Surrogate-model predictions

At the estimated HSE06 level, the nearest-neighbour pair of the Ta_La substitutional defect and a vacant O site in rhombohedral LaAlO3 (remark: shallow levels aren't counted) shows a transition level for +2/+1 relative to the VBM of 3.98 eV. At the estimated HSE06 level, the nearest-neighbour pair of substitutional Se on the O site and the Ga-on-O substitution in low quartz (SiO2) (remark: shallow levels aren't counted) shows a thermodynamic charge transition level (0/-1) from the valence band of 4.62 eV. According to estimated HSE06, the C interstitial as a nearest neighbour of the P_Ge substitutional defect in germanium (remark: shallow levels aren't counted) has an energy of the +1/0 transition above the valence band top of 0.35 eV. According to ML-predicted HSE06, Ca in place of one Al atom paired with a Hf atom occupying an Al site in alpha-Al2O3 (remark: shallow levels aren't counted) has a ε(+1/0) referenced to the valence band edge of 0.67 eV. At the ML-HSE06 level, As on S's site next to Mg on Zn's site in sphalerite (ZnS) (remark: shallow levels aren't counted) shows a position of the +1/0 level above the VBM of 0.47 eV. At the estimated HSE06 level, a single Li interstitial next to an extra F atom between lattice sites in ferroelectric orthorhombic HfO2 (remark: shallow levels aren't counted) shows a +1/0 charge-state transition energy above the VBM of 0.99 eV. According to ML-estimated HSE06, a nearest-neighbor pair of a Cu interstitial and F replacing an O atom in monoclinic Ga2O3 (remark: shallow levels aren't counted) has a +3/+2 thermodynamic level (from VBM) of 1.46 eV. According to ML-predicted HSE06, the first-neighbour pair formed by Na occupying one Al site and the As monovacancy in zinc-blende AlAs (remark: shallow levels aren't counted) has a location of ε(+1/-1) above the valence band edge of 0.9 eV.